Estimates from a network trained on simulations for known or invented materials (not first-principles results)

- Eu2AlCd (P4/mmm), v_Al^0 defect, at the Al-rich extreme: ML-r2SCAN meta-GGA ΔEf 0.99 eV
- HfCr2B2 (I4/mmm), v_Cr^0 defect, at the Cr-rich extreme: ML-r2SCAN+rVV10 ΔEf 2.76 eV
- TaFePt2 (P4/mmm), v_Fe^0 defect, at the Fe-rich extreme: ML-r2SCAN meta-GGA ΔEf 1.18 eV
- BaO2Sn2 (P2_1/m), v_Sn^0 defect, at the Sn-rich extreme: ML-r2SCAN meta-GGA ΔEf 1.24 eV
- Ba2Zn5Ge3 (P4mm), v_Zn^0 defect, at the Zn-rich extreme: ML-r2SCAN meta-GGA ΔEf 0.51 eV
- ordered CsTe0.5Se1.5 (P2_13), v_Se^0 defect, at the Se-rich extreme: ML-r2SCAN+rVV10 ΔEf 1.03 eV
- Mg2Ti3O8 (P6_3mc), v_O^0 defect, at the O-rich extreme: ML-r2SCAN meta-GGA ΔEf 5.59 eV
- Na2Ga2ThSi3O12 (I4_1/acd), v_Th^0 defect, at the Th-rich extreme: ML-r2SCAN meta-GGA ΔEf 16.49 eV
- SmCuPb (P63/mmc), neutral Cu vacancy, Cu-rich: ML-r2SCAN meta-GGA ΔEf 0.19 eV
- WAs2O7 (P1), v_O^0 defect, at the O-rich extreme: ML-r2SCAN+U ΔEf 1.35 eV
- Ca2Cd2P2S (R-3m), v_S^0 defect, at the S-rich extreme: ML-r2SCAN+rVV10 ΔEf 5.44 eV
- Y2B5 (P2_1/c), v_B^0 defect, at the B-rich extreme: ML-r2SCAN meta-GGA ΔEf 2.58 eV
- Co2C (P-31m), v_Co^0 defect, at the Co-rich extreme: ML-r2SCAN meta-GGA ΔEf 1.15 eV
- CsCaInS3 (Cmcm), v_Ca^0 defect, at the Ca-rich extreme: ML-r2SCAN meta-GGA ΔEf 7.39 eV
- Ra4SbN4 (P4/nbm), v_N^0 defect, at the N-rich extreme: ML-r2SCAN meta-GGA ΔEf -0.08 eV
- HfCrSb (F-43m), v_Sb^0 defect, at the Sb-rich extreme: ML-r2SCAN meta-GGA ΔEf 3.92 eV
- SrAl2S4 (I422), v_S^0 defect, at the S-rich extreme: ML-r2SCAN+rVV10 ΔEf 4.09 eV
- Fe2CoRu (Cmcm), v_Fe^0 defect, at the Fe-rich extreme: ML-r2SCAN meta-GGA ΔEf 1.86 eV
- CuTiO3 (Cc), neutral O vacancy, O-rich: ML-r2SCAN+U ΔEf 2.78 eV
- K2RuONI5 (Pnma), v_O^0 defect, at the O-rich extreme: ML-r2SCAN meta-GGA ΔEf 3.05 eV
- Ti25Mo5Ba29 (P4/m), v_Ba^0 defect, at the Ba-rich extreme: ML-DFT (PBEsol) ΔEf 0.84 eV
- Nb2NiGa3 (P6_3/mmc), v_Ni^0 defect, at the Ni-rich extreme: ML-r2SCAN meta-GGA ΔEf 1.67 eV
- Hf2Rh2Au (Ibca), v_Hf^0 defect, at the Hf-rich extreme: ML-r2SCAN meta-GGA ΔEf 3.20 eV
- Ba8Ag2AuN (P2/m), v_N^0 defect, at the N-rich extreme: ML-r2SCAN meta-GGA ΔEf 1.81 eV